{"formula": "Tb3CuSiSe7", "sg": "P63", "case": "Zr on Tb's site", "xc": "ML-DD-RSH-CAM", "remark": "further charges may be stable; 4f levels left out", "transition level above valence band (+1/0) [eV]": 1.76}
{"formula": "trigonal Co2AlSi2(01-11) grown on cubic InAs(110), coincidence cell 2", "xc": "ML-r²SCAN+rVV10", "remark": "this method failed a lab check", "work of separation [J/m²]": 1.28}
{"formula": "Zn9Fe28Pd3", "sg": "R-3m", "xc": "ML-r2SCAN meta-GGA", "mean linear thermal expansion at 300 K [ppm/K]": 12.8}
{"formula": "Cs2Pt3US6 (cesium platinum uranium sulfide)", "sg": "Fmmm, No. 69", "case": "(011) facet, from the bulk band edges", "xc": "ML-HSE06 hybrid DFT", "ionization energy [eV]": 5.29}
{"formula": "KSrCaGeN3", "sg": "C2/c", "case": "(100) surface", "xc": "ML-r2SCAN meta-GGA", "surface energy [J/m²]": 0.64}
{"formula": "GeN4Si2", "sg": "P-3, No. 147", "xc": "ML-r2SCAN meta-GGA", "predicted band gap [eV]": 4.30}
{"formula": "crystalline NiC on amorphous HfSiO4", "xc": "ML-r2SCAN meta-GGA", "remark": "a learned potential made the glass; this method failed a lab check", "effective work function [eV]": 4.70}
{"formula": "Y-In-Sn compound YIn2Sn", "sg": "P4/mmm, No. 123", "case": "(103) facet", "xc": "ML-r2SCAN meta-GGA", "work function [eV]": 3.88}
{"formula": "Zn2Si (zinc silicide)", "sg": "Fm-3m, No. 225", "case": "interstitial H atom", "xc": "ML-r²SCAN with HSE06 band edges", "remark": "further charges may be stable", "transition level above valence band (+1/0) [eV]": 0.47}
{"formula": "orthorhombic SrZnO2(001) grown on tetragonal MgF2(100)", "xc": "ML-r²SCAN+rVV10", "remark": "this method failed a lab check", "work of separation [J/m²]": 1.41}
{"formula": "La6MnAlGe2 (lanthanum manganese aluminum germanide)", "sg": "Fd-3m, No. 227", "xc": "ML-r2SCAN meta-GGA", "plasma energy in r2SCAN [eV]": 1.85}
{"formula": "amorphous Zn74In14Si12 oxide", "xc": "ML-r²SCAN+rVV10", "remark": "a learned potential made the glass", "Young's modulus [GPa]": 91}